Estimates, from a fitted model

# ML-estimated elastic stiffness constant C12 [GPa]; ML-estimated volume per atom [Å³]; ML-estimated formation enthalpy [eV/atom]
ZnKSeBrO6 | 25.1, 15.94, -1.05
Rh2Mn | 164, 13.99, -0.23
MnLiO3 | 72, 9.15, -1.89
Zr0.25Ti0.75B1.97 (P6/mmm, hexagonal) | 56, 8.98, -1.08
BAl2 | 70, 12.50, -0.10
Ta1.84Nb0.16C0.92 | 156, 13.83, -0.66
InNa3F6 | 28.4, 13.57, -2.94
Gd2CoGa7.85Ge0.15 | 46.3, 18.11, -0.50
B2Se | 60, 12.58, -0.23
ZnRbH3 | 11.9, 17.13, -0.24
Sm0.8Pr2.2GaC0.924O0.14 | 38.2, 24.5, -0.64
Mo0.9W0.1NbV | 164, 15.85, -0.08
CsKCl2 | 7.9, 34.9, -2.28
ZrW1.7Mo0.3O8 | 70, 17.49, -2.58
Fe2C8O15 | 38.1, 12.81, -1.30
GeTiO4 (I41/amd, tetragonal) | 124, 10.78, -2.57